These calculated values have been blurred a little, so none is exact.

Within the approximate HSE06 approximation, the binding energy for neutral defects (energy cost of separating the pair) for the Ca_Hf–C_O complex in m-HfO2 (remark: the host may rearrange around Ca_Hf(0)) takes the value 4.93 eV.
System: substitutional N on the P site at the In0.5Al0.5P/In0.5Ga0.5P(001) interface (1.55×10¹⁴ per cm²); functional: approximate HSE06; segregation energy from bulk In0.5Ga0.5P: -0.62 eV.
If approximate PBE0 is used for the v_Al–Be_Al complex in w-AlN (remark: Be_Al–v_Al(-4) may not be converged; Be_Al–v_Al can rearrange into a lower defect; v_Al can rearrange into a lower defect), the resulting binding energy for Be_Al (q = -1) + v_Al (q = -3) -> (Be_Al-v_Al) (q = -4) (energy cost of separating the pair) is about -1.49 eV.
Approximate r2SCAN+rVV10 with HSE06 band edges | a bilayer with MoSe2 on top of GeH (remark: this method failed a lab check: barrier for holes) | ΔEv (GeH relative to MoSe2) | about 0.4 eV
The approximate r2SCAN result for the impurity transfer energy from bulk In0.5Ga0.5As to bulk In0.5Al0.5As of Ge substituting for Al, Ga or In at the In0.5Al0.5As/In0.5Ga0.5As(001) interface (1.44×10¹⁴ per cm²) is about 0.00 eV.
Turning to migration of the H interstitial in Ge (Fd-3m, diamond-cubic, 1- charge state), the approximate r2SCAN migration barrier in all three dimensions amounts to 0.98 eV.
In approximate HSE06, the charge-state transition level (1-/1+) under the CBM associated with the Li_i defect in α-quartz SiO2 (remark: the host may rearrange around Li_i(-1)) is about 1.2 eV.
When the In-for-Al or In-for-Ga substitution at the heterointerface of Al0.25Ga0.75N on (0001)-oriented GaN (2.85×10¹⁴ per cm²) is treated with approximate HSE06, the segregation energy from bulk GaN is -0.1 eV.
Using approximate HSE06, we find that the binding energy for neutral defects (energy cost of separating the pair) for the Ge_Zr–Ge_Zr complex in monoclinic ZrO2 (P21/c) is about 0.32 eV.
